Approximate values from a learned model for known or invented materials (not first-principles results).

Calculations on Cu and Nb on each other's sites in CuNb2O6 in C2/m (charge: 0) with ML-r²SCAN yield an energy to exchange two nearby atoms of 1.87 eV.
With ML-r2SCAN+U, we obtain for the As–Fe exchange defect in As<sub>3</sub>FeO<sub>8</sub> in Iba2 (charge: 0) an energy to exchange two nearby atoms of 1.80 eV.
With ML-r²SCAN, we obtain for the Ni–Nb exchange defect in AsNbNi in Pnma (charge: 0) an energy to exchange two nearby atoms of 2.55 eV.
With ML-r²SCAN, we obtain for the Ca–Mg exchange defect in CaGeMg in P4/nmm (charge: 0) an energy to exchange two nearby atoms of 1.83 eV.
With ML-r2SCAN+U, we obtain for Gd and Se on each other's sites in Gd2Se2O7 in I41/a (charge: 0) an energy to exchange two nearby atoms of 3.20 eV.
With ML-r²SCAN, we obtain for La and Si on each other's sites in La4Zn3Si in P4/mmm (charge: 0) an energy to exchange two nearby atoms of 2.16 eV.
Calculations on the Si–Ge exchange defect in As<sub>4</sub>GeHg<sub>2</sub>Si in I-4 (charge: 0) with ML-r2SCAN+rVV10 yield an energy to exchange two nearby atoms of 0.07 eV.
With ML-r²SCAN, we obtain for Zn and Mg on each other's sites in MgZn4O5 in Imm2 (charge: 0) an energy to exchange two nearby atoms of -0.09 eV.
With ML-r²SCAN, we obtain for the P–K exchange defect in CoFeKO<sub>8</sub>P<sub>2</sub> in P2<sub>1</sub>/c (charge: 0) an energy to exchange two nearby atoms of 6.76 eV.
With ML-r²SCAN, we obtain for the Ge–Zr exchange defect in GeZr in Cmcm (charge: 0) an energy to exchange two nearby atoms of 5.01 eV.
With ML-r²SCAN, we obtain for the Fe–W exchange defect in Fe<sub>6</sub>Ge<sub>6</sub>W in P6/mmm (charge: 0) an energy to exchange two nearby atoms of 1.21 eV.
With ML-r2SCAN+rVV10, we obtain for the Mn–Mg exchange defect in MgMn<sub>2</sub>Sb<sub>2</sub> in P-3m1 (charge: 0) an energy to exchange two nearby atoms of 0.75 eV.
Calculations on the Ge–Zn exchange defect in As<sub>2</sub>GeZn in I-42d (charge: 0) with ML-r²SCAN yield an energy to exchange two nearby atoms of 0.89 eV.
With ML-r2SCAN+U, we obtain for Ba and Rh on each other's sites in Ba2MnRhO6 in Fm-3m (charge: 0) an energy to exchange two nearby atoms of 5.65 eV.
With ML-r²SCAN, we obtain for the Ca–Sn exchange defect in Ca<sub>2</sub>MnO<sub>6</sub>Sn in P2<sub>1</sub>/c (charge: 0) an energy to exchange two nearby atoms of 2.17 eV.
Calculations on the Rh–Ga exchange defect in AlGa<sub>4</sub>Rh in I4/mcm (charge: 0) with ML-r²SCAN yield an energy to exchange two nearby atoms of 1.25 eV.
Calculations on the Te–Mg exchange defect in MgO<sub>6</sub>Sr<sub>2</sub>Te in Fm-3m (charge: 0) with ML-r²SCAN yield an energy to exchange two nearby atoms of 5.02 eV.
With ML-r²SCAN, we obtain for the Mn–Mo exchange defect in MnMo<sub>3</sub> in Pm-3n (charge: 0) an energy to exchange two nearby atoms of 0.67 eV.
Calculations on Sr and Sb on each other's sites in SrSb2O6 in P-31m (charge: 0) with ML-r²SCAN yield an energy to exchange two nearby atoms of 7.50 eV.
With ML-r²SCAN, we obtain for Ca and Mg on each other's sites in CaMgSi2O6 in C2/c (charge: 0) an energy to exchange two nearby atoms of 1.33 eV.
With ML-r²SCAN, we obtain for Al and Sr on each other's sites in Sr3Al2Si3 in Cmcm (charge: 0) an energy to exchange two nearby atoms of 2.57 eV.
With ML-r²SCAN, we obtain for the Ir–Cr exchange defect in CrIr<sub>3</sub>Se<sub>4</sub> in I-42m (charge: 0) an energy to exchange two nearby atoms of 1.08 eV.
With ML-r²SCAN, we obtain for the In–Y exchange defect in In<sub>3</sub>Y<sub>2</sub>Zn in Fmmm (charge: 0) an energy to exchange two nearby atoms of 2.35 eV.
Calculations on the Zr–Mn exchange defect in LiMn<sub>2</sub>Sn<sub>3</sub>Zr<sub>6</sub> in P-3m1 (charge: 0) with ML-r²SCAN yield an energy to exchange two nearby atoms of 0.72 eV.